Estimated by a model fitted to DFT

{"compound": "beta-gallia", "space_group": "C2/m", "system": "Sr-Cr pair (Sr(Ga)–Cr(i))", "method": "ML-estimated HSE06", "remark": "shallow levels aren't counted", "(0/-) defect level above the top of the valence band [eV]": 4.1}
{"compound": "baddeleyite-type hafnium dioxide", "system": "C-S pair (C(Hf)–S(O))", "method": "ML-HSE06", "remark": "shallow levels aren't counted", "(6+/4+) defect level below the bottom of the conduction band [eV]": 4.85}
{"compound": "2H-aluminium nitride", "system": "C-Ga pair (C(Al)–Ga(Al))", "method": "estimated HSE06", "pairing energy (energy cost of separating the pair) for C(Al) (q = -1) + Ga(Al) (q = 0) -> (C(Al)-Ga(Al)) (q = -1) [eV]": 0.2}
{"compound": "2H-molybdenum(IV) sulfide", "system": "N-Sn pair (N(S)–Sn(Mo))", "method": "surrogate HSE06", "remark": "shallow levels aren't counted", "(2-/3-) defect level above the top of the valence band [eV]": 1.23}
{"compound": "zinc-blende SiGe", "space_group": "F-43m", "system": "C on Si's site next to Se on Ge's site, an ordered alloy", "method": "estimated HSE06", "remark": "shallow levels aren't counted", "(2+/+) defect level above the top of the valence band [eV]": 0.1}
{"compound": "CuAu-I ordered GaInAs2", "system": "Cu-Ge pair (Cu(In)–Ge(In)), alloy with ordered site occupancy", "method": "ML-predicted HSE06", "remark": "shallow levels aren't counted", "(0/-) defect level above the top of the valence band [eV]": 0.11}
{"compound": "zinc-blende gallium(III) arsenide", "space_group": "F-43m", "system": "Cr-H pair (Cr(i)–H(i))", "method": "estimated HSE06", "pairing energy (energy cost of separating the pair) for Cr(i) (q = +1) + H(i) (q = -1) -> (Cr(i)-H(i)) (q = 0) [eV]": 1.18}
{"compound": "tetragonal strontium titanium oxide", "system": "Ag-Ca pair (Ag(Ti)–Ca(Sr))", "method": "ML-predicted HSE06", "pairing energy (energy cost of separating the pair) for Ag(Ti) (q = -3) + Ca(Sr) (q = 0) -> (Ag(Ti)-Ca(Sr)) (q = -3) [eV]": -0.07}
{"compound": "rutile stannic oxide", "space_group": "P42/mnm", "system": "Mo-Si pair (Mo(Sn)–Si(Sn))", "method": "surrogate HSE06", "pairing energy (energy cost of separating the pair) for E_F = E_v + E_g/2 [eV]": 0.36}
{"compound": "MgO", "space_group": "Fm-3m", "system": "Al on Mg's site next to As on O's site", "method": "ML-estimated HSE06", "remark": "shallow levels aren't counted", "(3+/2+) defect level above the top of the valence band [eV]": 0.79}
{"compound": "monoclinic zirconium oxide", "system": "Sr-O pair (Sr(Zr)–O(i))", "method": "ML-estimated HSE06", "remark": "shallow levels aren't counted", "(+/0) defect level above the top of the valence band [eV]": 0.82}
{"compound": "sphalerite zinc(II) selenide", "system": "Sb-W pair (Sb(Zn)–W(Zn))", "method": "estimated HSE06", "pairing energy (energy cost of separating the pair) for Sb(Zn) (q = +1) + W(Zn) (q = +2) -> (Sb(Zn)-W(Zn)) (q = +3) [eV]": -0.57}
{"compound": "ZnTe", "space_group": "F-43m", "system": "Sb on Zn's site next to interstitial Te", "method": "ML-predicted HSE06", "pairing energy (energy cost of separating the pair) for neutral defects [eV]": 0.4}
{"compound": "wurtzite gallium(III) nitride", "space_group": "P63mc", "system": "Ge-I pair (Ge(Ga)–I(N))", "method": "ML-predicted HSE06", "pairing energy (energy cost of separating the pair) for Ge(Ga) (q = +1) + I(N) (q = 0) -> (Ge(Ga)-I(N)) (q = +1) [eV]": 0.36}
{"compound": "4H-carborundum", "space_group": "P63mc", "system": "Cl-Sc pair (Cl(C)–Sc(C))", "method": "surrogate HSE06", "remark": "shallow levels aren't counted", "(-/2-) defect level above the top of the valence band [eV]": 3.1}
{"compound": "diamond-cubic germanium", "system": "As-F pair (As(Ge)–F(Ge))", "method": "ML-predicted HSE06", "pairing energy (energy cost of separating the pair) for As(Ge) (q = +1) + F(Ge) (q = -1) -> (As(Ge)-F(Ge)) (q = 0) [eV]": 1.33}